Estimated by a model fitted to DFT

We ran estimated HSE06 on the complex formed by oxygen-site sulfur and hafnium-site silver in o-hafnium(IV) oxide (Pca2₁) and found that its complex binding energy for Ag_Hf¹⁻ + S_O⁴⁺ -> (Ag_Hf–S_O)³⁺ (energy released on pairing) is 3.96 eV.
When the complex formed by magnesium-site tin and oxygen-site arsenic in cubic magnesium monoxide (Fm3̄m) is calculated with surrogate HSE06, the complex binding energy for As_O¹⁺ + Sn_Mg²⁺ -> (As_O–Sn_Mg)³⁺ (energy released on pairing) is -0.44 eV.
We ran surrogate HSE06 on Na on Si's site next to interstitial O in β-Si3N4 (P63/m) and found that its complex binding energy for Na_Si³⁻ + Oᵢ⁰ -> (Na_Si–Oᵢ)³⁻ (energy released on pairing) is 1.17 eV.
We ran surrogate HSE06 on Al on Zn's site next to interstitial Li in wurtzite ZnO (P63mc) and found that its complex binding energy for E_F at midgap (energy released on pairing) is -0.59 eV.
When the complex formed by tin-site zinc and tin-site hafnium in tetragonal rutile tin(IV) oxide is calculated with ML-estimated HSE06, the complex binding energy for Hf_Sn¹⁺ + Zn_Sn¹⁺ -> (Hf_Sn–Zn_Sn)²⁺ (energy released on pairing) is 0.33 eV.
When I on O's site next to Re on Zr's site in monoclinic ZrO2 (P21/c) is calculated with ML-estimated HSE06, the complex binding energy for E_F at the CBM (energy released on pairing) is 1.27 eV.
We ran ML-predicted HSE06 on the complex formed by sodium at an interstitial site and titanium-site boron in anatase titanium(IV) oxide (I4₁/amd) and found that its complex binding energy for B_Ti¹⁻ + Naᵢ¹⁺ -> (B_Ti–Naᵢ)⁰ (energy released on pairing) is 0.68 eV.
When the complex formed by oxygen at an interstitial site and silicon-site nitrogen in 4H-carborundum (P6₃mc) is calculated with estimated HSE06, the complex binding energy for N_Si¹⁻ + Oᵢ⁰ -> (N_Si–Oᵢ)¹⁻ (energy released on pairing) is 2.45 eV.
When the complex formed by vanadium at an interstitial site and silicon-site zinc in zircon (ZrSiO₄) is calculated with surrogate HSE06, the complex binding energy for Zn_Si²⁻ + vanadiumᵢ¹⁺ -> (Zn_Si–vanadiumᵢ)¹⁻ (energy released on pairing) is 1.44 eV.
We ran surrogate HSE06 on the complex formed by sodium at an interstitial site and gallium-site calcium in beta-gallium sesquioxide and found that its complex binding energy for neutral defects (energy released on pairing) is 4 eV.
We ran surrogate HSE06 on the complex formed by gallium-site titanium and gallium-site silver in cubic gallium(III) antimonide and found that its complex binding energy for Ag_Ga²⁻ + Ti_Ga¹⁺ -> (Ag_Ga–Ti_Ga)¹⁻ (energy released on pairing) is 0.47 eV.
When the complex formed by calcium-site yttrium and fluorine-site tellurium in cubic calcium difluoride is calculated with ML-HSE06, the complex binding energy for Te_F¹⁺ + Y_Ca¹⁺ -> (Te_F–Y_Ca)²⁺ (energy released on pairing) is -0.11 eV.